Output of a DFT surrogate for materials that may not exist (not simulated directly).

ML-r2SCAN with HSE06 band edges run on Ba4Nb2TeO12 (space group R3m), W on Nb's site, in the growth that favours it most (remark: further charges may be stable) finished: formation energy with Fermi level in mid gap = -0.3 eV
ML-r2SCAN with HSE06 band edges run on Cd2OSe (space group #122), Ca_Cd defect, Δμ at the growth limit of lowest defect ΔHf (remark: further charges may be stable) finished: formation energy with Fermi level in mid gap = 0.9 eV
ML-r2SCAN with HSE06 band edges run on Cu3OPSe3 (space group #8), F_Se defect, Δμ at the growth limit of lowest defect ΔHf (remark: further charges may be stable) finished: formation energy with Fermi level in mid gap = 1.3 eV
ML-r2SCAN with HSE06 band edges run on K2TiO3 (space group Cmcm), Mn on K's site, in the growth that favours it most (remark: further charges may be stable) finished: formation energy with Fermi level in mid gap = 0.3 eV
ML-r2SCAN+rVV10 with HSE06 band edges run on CdCu2GeSe3Te (space group #8), Mn_Cu defect, Δμ at the growth limit of lowest defect ΔHf (remark: further charges may be stable) finished: formation energy with Fermi level in mid gap = 0.4 eV
ML-r2SCAN+rVV10 with HSE06 band edges run on WMoS4 (space group Cmm2), V on W's site, in the growth that favours it most (remark: further charges may be stable) finished: formation energy with Fermi level in mid gap = -0.3 eV
ML-r2SCAN with HSE06 band edges run on GaS3Si (space group #1), Pm_Ga defect, Δμ at the growth limit of lowest defect ΔHf (remark: further charges may be stable) finished: formation energy with Fermi level in mid gap = 1.5 eV
ML-r2SCAN with HSE06 band edges run on barium hafnium fluoride BaHfF6 (space group #67), H_i defect, Δμ at the growth limit of lowest defect ΔHf (remark: further charges may be stable) finished: formation energy with Fermi level in mid gap = 1.1 eV
an ML model of the study of a defect (r2SCAN+rVV10, against HSE06's band edges) run on Ag2GeHgS2Te2 (space group #5), Cu_Hg defect (remark: further charges may be stable) finished: defect's formation energy in mid-gap, under the growth that favours it = 0.4 eV
ML-r2SCAN+rVV10 with HSE06 band edges run on Ge3TeSe2 (space group P3m1), interstitial Te, in the growth that favours it most (remark: further charges may be stable) finished: formation energy with Fermi level in mid gap = 2.8 eV
ML-r2SCAN+rVV10 with HSE06 band edges run on P2S6Te (space group #146), F_S defect, Δμ at the growth limit of lowest defect ΔHf (remark: further charges may be stable) finished: formation energy with Fermi level in mid gap = 0.8 eV
ML-r2SCAN+rVV10 with HSE06 band edges run on Ag2GeS4Si (space group #31), V_Ag defect, Δμ at the growth limit of lowest defect ΔHf (remark: further charges may be stable) finished: formation energy with Fermi level in mid gap = -0.2 eV
ML-r2SCAN with HSE06 band edges run on K6Si2O7 (space group P21/c), N on O's site, in the growth that favours it most (remark: further charges may be stable) finished: formation energy with Fermi level in mid gap = 1.4 eV
ML-r2SCAN with HSE06 band edges run on calcium bismuth vanadium oxide CaBi6V4O20 (space group #2), Ba_Ca defect, Δμ at the growth limit of lowest defect ΔHf (remark: further charges may be stable) finished: formation energy with Fermi level in mid gap = 0.4 eV
ML-r2SCAN+rVV10 with HSE06 band edges run on strontium telluride SrTe (space group #225), Li_Sr defect, Δμ at the growth limit of lowest defect ΔHf (remark: further charges may be stable) finished: formation energy with Fermi level in mid gap = 0.3 eV
ML-r2SCAN with HSE06 band edges run on calcium magnesium scandium nitride CaMg5ScN5 (space group #12), V_N defect, Δμ at the growth limit of lowest defect ΔHf (remark: further charges may be stable) finished: formation energy with Fermi level in mid gap = 0.5 eV
an ML model of the study of a defect (r2SCAN+rVV10, against HSE06's band edges) run on SnGe7Te8 (space group R3m), interstitial Cu (remark: further charges may be stable) finished: defect's formation energy in mid-gap, under the growth that favours it = 1.4 eV
ML-r2SCAN+rVV10 with HSE06 band edges run on La3Y3As2S12 (space group Cm), Fe on La's site, in the growth that favours it most (remark: further charges may be stable) finished: formation energy with Fermi level in mid gap = 1.6 eV
ML-r2SCAN+rVV10 with HSE06 band edges run on P4Si3 (space group #164), Si_i defect, Δμ at the growth limit of lowest defect ΔHf (remark: further charges may be stable) finished: formation energy with Fermi level in mid gap = 1.4 eV
ML-r2SCAN with HSE06 band edges run on Rb3VO3S (space group P21/m), O on S's site, in the growth that favours it most (remark: further charges may be stable) finished: formation energy with Fermi level in mid gap = 0.3 eV
ML-r2SCAN with HSE06 band edges run on SiB3 (space group Imma), Bi on Si's site, in the growth that favours it most (remark: further charges may be stable) finished: formation energy with Fermi level in mid gap = 1.8 eV
an ML model of the study of a defect (r2SCAN, against HSE06's band edges, with one trapped carrier's self-interaction removed) run on γ-GeMg2O4, Al_Mg defect (remark: further charges may be stable) finished: defect's formation energy in mid-gap, under the growth that favours it = -0.5 eV
ML-r2SCAN with HSE06 band edges run on yttrium tungsten nitride YWN3 (space group #148), V_N defect, Δμ at the growth limit of lowest defect ΔHf (remark: further charges may be stable) finished: formation energy with Fermi level in mid gap = 0.6 eV
ML-r2SCAN with HSE06 band edges run on silver niobium sulfide Ag3NbS4 (space group #215), S_i defect, Δμ at the growth limit of lowest defect ΔHf (remark: further charges may be stable) finished: formation energy with Fermi level in mid gap = 1.3 eV
ML-r2SCAN with HSE06 band edges run on NaS2Sb (space group #1), S_Sb defect, Δμ at the growth limit of lowest defect ΔHf (remark: further charges may be stable) finished: formation energy with Fermi level in mid gap = 0.6 eV
ML-r2SCAN with HSE06 band edges run on FeSbSe (space group #14), F_Se defect, Δμ at the growth limit of lowest defect ΔHf (remark: further charges may be stable) finished: formation energy with Fermi level in mid gap = 2.1 eV
ML-r2SCAN+rVV10 with HSE06 band edges run on zirconium oxide ZrO2 (space group #164), Zr_i defect, Δμ at the growth limit of lowest defect ΔHf (remark: further charges may be stable) finished: formation energy with Fermi level in mid gap = -2.1 eV
an ML model of the study of a defect (r2SCAN+rVV10, against HSE06's band edges) run on Se2Si (space group #72), N_Se defect (remark: further charges may be stable) finished: defect's formation energy in mid-gap, under the growth that favours it = 2.3 eV
ML-r2SCAN with HSE06 band edges run on Ca3O9Si2Zr (space group #14), N_O defect, Δμ at the growth limit of lowest defect ΔHf (remark: further charges may be stable) finished: formation energy with Fermi level in mid gap = 1.3 eV
ML-r2SCAN with HSE06 band edges run on IrSSb (space group #61), As_S defect, Δμ at the growth limit of lowest defect ΔHf (remark: further charges may be stable) finished: formation energy with Fermi level in mid gap = 0.5 eV
ML-r2SCAN+rVV10 with HSE06 band edges run on magnesium indium sulfide Mg3In2S6 (space group #164), Na_i defect, Δμ at the growth limit of lowest defect ΔHf (remark: further charges may be stable) finished: formation energy with Fermi level in mid gap = 0.1 eV
ML-r2SCAN with HSE06 band edges run on palladium selenide PdSe (space group #135), Co_Pd defect, Δμ at the growth limit of lowest defect ΔHf (remark: further charges may be stable) finished: formation energy with Fermi level in mid gap = 0.2 eV